Surrogate-model predictions (not calculations)

ML-hybrid DFT (HSE06) run on Ag4P3Se4 in P-1, no. 2, Pt atom occupying a Se lattice site (remark: further charges may be stable) finished: charge-state transition level (+/0) under the CBM = 1.43 eV
ML-r2SCAN with HSE06 band edges run on Cu2ZnSiO3Se in Cm, no. 8, Pd atom occupying a Cu lattice site (remark: further charges may be stable) finished: charge-state transition level (+/0) under the CBM = 1.33 eV
ML-r2SCAN+rVV10 with HSE06 band edges run on SrMg2As2 in P-3m1, no. 164, Y atom occupying a Sr lattice site (remark: further charges may be stable) finished: charge-state transition level (+/0) under the CBM = 0.06 eV
ML-r2SCAN with HSE06 band edges run on Mg2ZnO3 in P-3m1, no. 164, Fe atom occupying a Zn lattice site (remark: further charges may be stable) finished: charge-state transition level (+/0) under the CBM = 2.15 eV
ML-r2SCAN with HSE06 band edges run on KNa2N in Pm-3m, no. 221, Mg atom occupying a Na lattice site (remark: further charges may be stable) finished: charge-state transition level (+/0) under the CBM = 0.06 eV
ML-r2SCAN+rVV10 with HSE06 band edges run on Mg3TeSe2 in Cc, no. 9, Ga atom occupying a Mg lattice site (remark: further charges may be stable) finished: charge-state transition level (+/0) under the CBM = 0.67 eV
ML-hybrid DFT (HSE06) run on Ca3Mg3Zn6P8 in P-4m2, no. 115, Li interstitial (remark: further charges may be stable) finished: charge-state transition level (+/0) under the CBM = 0.02 eV
ML-DD-RSH-CAM run on CuZn2InSe4 in I-42m, Al on Zn's site (remark: further charges may be stable) finished: charge-state transition level (+/0) under the CBM = 0.12 eV
ML-hybrid DFT (HSE06) run on Ag3PaTe4 in Cmcm, no. 63, H interstitial (remark: further charges may be stable) finished: charge-state transition level (+/0) under the CBM = 0.65 eV
ML-hybrid DFT (HSE06) run on AgMg2InSe4 in Cm, Al on Mg's site (remark: further charges may be stable) finished: charge-state transition level (+/0) under the CBM = 0.00 eV
ML-DD-RSH-CAM run on Mn2Sr2O9 in P2_1/c, no. 14, antisite Mn on the Sr sublattice (remark: further charges may be stable) finished: charge-state transition level (+/0) under the CBM = 1.55 eV
ML-hybrid DFT (HSE06) run on ZnGaSbTe in R3m, no. 160, H interstitial (remark: further charges may be stable) finished: charge-state transition level (+/0) under the CBM = 0.53 eV
ML-r2SCAN with HSE06 band edges run on NbMo2O8F in P21/m, F vacancy (remark: further charges may be stable) finished: charge-state transition level (+/0) under the CBM = 0.60 eV
ML-r2SCAN+rVV10 with HSE06 band edges run on KAl3SnP4 in P63mc, interstitial H (remark: further charges may be stable) finished: charge-state transition level (+/0) under the CBM = 0.91 eV
ML-DD-RSH-CAM run on ZnSiAsP in Cc, no. 9, As vacancy (remark: further charges may be stable) finished: charge-state transition level (+/0) under the CBM = 1.11 eV
ML-hybrid DFT (HSE06) run on Mg2ZnS3 in Cc, no. 9, Fe atom occupying a Mg lattice site (remark: further charges may be stable) finished: charge-state transition level (+/0) under the CBM = 2.75 eV
ML-r2SCAN+rVV10 with HSE06 band edges run on KTbS2 in R-3m, no. 166, Ba atom occupying a K lattice site (remark: further charges may be stable; 4f levels left out) finished: charge-state transition level (+/0) under the CBM = 0.06 eV
ML-hybrid DFT (HSE06) run on Mg2InPN4 in Pmn2_1, no. 31, antisite In on the Mg sublattice (remark: further charges may be stable) finished: charge-state transition level (+/0) under the CBM = 0.04 eV
ML-r2SCAN with HSE06 band edges run on hexagonal yttrium indium oxide in P6_3cm, no. 185, Pu atom occupying an O lattice site (remark: further charges may be stable) finished: charge-state transition level (+/0) under the CBM = 0.53 eV
ML-hybrid DFT (HSE06) run on Mg2GaSbP4 in Pmn2_1, no. 31, Al atom occupying a Mg lattice site (remark: further charges may be stable) finished: charge-state transition level (+/0) under the CBM = 0.02 eV
ML-r2SCAN with HSE06 band edges run on HgCaO2 in R-3m, no. 166, Cl atom occupying an O lattice site (remark: further charges may be stable) finished: charge-state transition level (+/0) under the CBM = 0.98 eV
ML-r2SCAN with HSE06 band edges run on K2SrP4O12 in I-4, no. 82, F atom occupying an O lattice site (remark: further charges may be stable) finished: charge-state transition level (+/0) under the CBM = 2.84 eV
ML-hybrid DFT (HSE06) run on mercurous molybdate (Hg2MoO4) in C2/c, no. 15, La atom occupying a Hg lattice site (remark: further charges may be stable) finished: charge-state transition level (+/0) under the CBM = 0.47 eV
ML-r2SCAN with HSE06 band edges run on MgCdSi2P4 in I-4, no. 82, In atom occupying a Cd lattice site (remark: further charges may be stable) finished: charge-state transition level (+/0) under the CBM = 0.04 eV
ML-hybrid DFT (HSE06) run on barium orthogermanate (Ba2GeO4) in Fddd, no. 70, Sb atom occupying a Ge lattice site (remark: further charges may be stable) finished: charge-state transition level (+/0) under the CBM = 1.77 eV
ML-r2SCAN+rVV10 with HSE06 band edges run on ordered Cd0.875Zn0.125Te in F-43m, no. 216, In atom occupying a Cd lattice site (remark: further charges may be stable) finished: charge-state transition level (+/0) under the CBM = 0.00 eV
ML-hybrid DFT (HSE06) run on BiInSe3 in R3m, no. 160, H interstitial (remark: further charges may be stable) finished: charge-state transition level (+/0) under the CBM = 0.00 eV
ML-r2SCAN with HSE06 band edges run on SrCe2O4 in Cmcm, no. 63, O self-interstitial (remark: further charges may be stable) finished: charge-state transition level (+/0) under the CBM = 2.14 eV
ML-r2SCAN+rVV10 with HSE06 band edges run on ordered CaSe0.8S0.2 in Immm, no. 71, F atom occupying a S lattice site (remark: further charges may be stable) finished: charge-state transition level (+/0) under the CBM = 0.06 eV
ML-hybrid DFT (HSE06) run on Cu2CdGeTe4 in I-42m, Mg on Cu's site (remark: further charges may be stable) finished: charge-state transition level (+/0) under the CBM = 0.01 eV
ML-hybrid DFT (HSE06) run on RaTaF7 in Pa-3, no. 205, F self-interstitial (remark: further charges may be stable) finished: charge-state transition level (+/0) under the CBM = 6.51 eV
ML-hybrid DFT (HSE06) run on hafnium trisulfide (HfS3) in Cmcm, no. 63, N atom occupying a S lattice site (remark: further charges may be stable) finished: charge-state transition level (+/0) under the CBM = 1.66 eV